Estimated by a model fitted to DFT

Compound & Method & Remark & Work of separation [J/m²] \\
\hline
I-4 Zr3Te(100) on Pm-3m HoTl(100) & ML-estimated r²SCAN+rVV10 & - & 2.65 \\
P63/mmc ZrNi3(10-10) on R-3c LaCuO3(01-12) & ML-estimated r²SCAN+rVV10 & - & 5.52 \\
film of TiN(100) [Fm-3m] on K(100) [Im-3m] & ML-estimated r²SCAN+rVV10 & - & 0.4 \\
film of In(101) [I4/mmm] on RuGe(100) [P2_13] & ML-estimated r²SCAN+rVV10 & this method failed a lab check: work of separation & 2.12 \\
film of PbTe(100) [Fm-3m] on PtS(100) [P4_2/mmc] & ML-estimated r²SCAN+rVV10 & - & 1.27 \\
film of BaZrO3(100) [Pm-3m] on NaRhO2(10-14) [R-3m] & ML-estimated r²SCAN+rVV10 & - & 2.34 \\
Fm-3m Pd(111) on P41212 TeO2(101) & ML-estimated r²SCAN+rVV10 & this method failed a lab check: work of separation & 1.2 \\
film of TiH2(101) [I4/mmm] on YAg(100) [Pm-3m] & ML-estimated r²SCAN+rVV10 & - & 2.16 \\
film of CoGa(111) [Pm-3m] on TiSi2(021) [Cmcm] & ML-estimated r²SCAN+rVV10 & - & 4.14 \\
film of BaSnO3(100) [Pm-3m] on PtGeSe(100) [Pca2_1] & ML-estimated r²SCAN+rVV10 & - & 1.83 \\
P63/mmc Ti2AlN(0001) on R-3m Bi2Te3(0001) & ML-estimated r²SCAN+rVV10 & this method failed a lab check: work of separation & 2.47 \\
film of PbI2(0001) [P6_3mc] on C(111) [Fd-3m] & ML-estimated r²SCAN+rVV10 & - & 0.54 \\
film of K(110) [Im-3m] on InF3(01-12) [R-3c] & ML-estimated r²SCAN+rVV10 & this method failed a lab check: work of separation & 2.02 \\
Pnma TiSi(110) on Cmcm CaAg(010) & ML-estimated r²SCAN+rVV10 & - & 1.61 \\
film of ZnIn2Te4(100) [I-4] on CsBr(100) [Pm-3m] & ML-estimated r²SCAN+rVV10 & - & 0.2 \\
film of TiW(110) [Fd-3m] [bcc (110)] on CuInSe2(101) [I-42d] & ML-estimated r²SCAN+rVV10 & this method failed a lab check: work of separation & 2.66 \\
P4/mmm BaNb4O6(001) on I4/mmm Pt2Si(100) & ML-estimated r²SCAN+rVV10 & - & 1.33 \\
film of PbSb2O6(10-12) [P-31m] on K3OI(100) [Pm-3m] & ML-estimated r²SCAN+rVV10 & - & 1.77 \\
film of NbN(100) [Fm-3m] on SrHBr(001) [P4/nmm] & ML-estimated r²SCAN+rVV10 & this method failed a lab check: work of separation & 0.52 \\
Fm-3m Co(100) on I4/mcm Cr5B3(101) & ML-estimated r²SCAN+rVV10 & - & 5.5 \\
film of Fe3Al2Si4(001) [Cmcm] on Pb(110) [Fm-3m] & ML-estimated r²SCAN+rVV10 & - & 1.75 \\
film of TiB2(10-12) [P6/mmm] on Ir3Ge7(110) [Im-3m] & ML-estimated r²SCAN+rVV10 & - & 3.44 \\
film of MgPd(111) [Pm-3m] on PtSe2(0001) [P-3m1] & ML-estimated r²SCAN+rVV10 & - & 1.3 \\
R-3c LaAlO3(10-14) on P-31m BaSb2O6(10-11) & ML-estimated r²SCAN+rVV10 & - & 1.43 \\